Values estimated by a neural network for real and hypothetical materials.

We ran an ML model of the study of adsorption in HSE06 (starting from r2SCAN+rVV10's structures) on the (10-10) surface of C29H4 (space group P-3m1) and found that its HSE06 adsorption energy of O is -0.7 eV. When the (100) surface of Cs6BaSn3SeF18 (space group P1) (from the bulk band edges) is calculated with ML-HSE06 hybrid DFT, the ionization potential (IP) is 6.0 eV. When the LiF (110)–Pb (111) interface is calculated with ML-r2SCAN+rVV10 (remark: this method failed a lab check), the separation work is 0.3 J/m2. We ran ML-r2SCAN meta-GGA on K3RbTa2Br12 (space group I4/mmm) and found that its formation energy is -1.5 eV per atom. When the Ag(Sr) alloy at 700 K is calculated with ML-r2SCAN meta-GGA, the GB segregation free energy is -0.9 eV. When GeN2Sr (space group P21) is calculated with ML-r2SCAN meta-GGA, the hole effective mass m_h* is 2.0 m_e. When Na2Si2O5 (sodium disilicate) (space group I41) is calculated with ML-r2SCAN meta-GGA, the static ε_r is 4.8. When Ag21Cu9LiPt5 (space group C2/m) is calculated with ML-r2SCAN meta-GGA, the shear modulus μ is 40 GPa. We ran ML-r2SCAN meta-GGA on MgZr3Ni2 (space group Pmc21) and found that its plasma frequency is 2.4 eV. When N4SiSnZn2 (space group Pc) is calculated with ML-r2SCAN+rVV10, the conduction-band effective mass is 0.24 m_e. We ran ML-r2SCAN, quasi-harmonic to first order on MoO5Sc2 (space group C2/m) and found that its direction-averaged linear expansion coefficient α_L(300 K) computed with the r2SCAN functional is 6 ×10⁻⁶ K⁻¹. When BaCaS2 (space group R-3m) is calculated with ML-r2SCAN and r2SCAN+rVV10, the ion-clamped dielectric constant is 4.6.